# Neural-network predictions

* Ti6Nb6CuC8S8 (P-62m): ML-DFT (r2SCAN) spectral width of the hyperbolic regime 0.041 eV
* In-Cu-Ag-Au compound In2Cu11AgAu14 (I422): ML-DFT (r2SCAN) spectral width of the hyperbolic regime 0.000 eV
* Ba-Hf compound BaHf2 (P2_1/c): ML-DFT (r2SCAN) spectral width of the hyperbolic regime 0.000 eV
* Ta4Nb4GaGeIr2 (C2/m): ML-DFT (r2SCAN) spectral width of the hyperbolic regime 0.000 eV
* CaCoSiN (P4/nmm): ML-DFT (r2SCAN) spectral width of the hyperbolic regime 0.009 eV
* V-Co-Ir-Pt compound V3CoIr3Pt9 (I4/mmm): ML-DFT (r2SCAN) spectral width of the hyperbolic regime 0.000 eV
* Zr-Zn-Cu-Pt compound Zr2ZnCu17Pt2 (P-42m): ML-DFT (r2SCAN) spectral width of the hyperbolic regime 0.000 eV
* CaNi2Fe9 (P6/mmm): ML-DFT (r2SCAN) spectral width of the hyperbolic regime 0.000 eV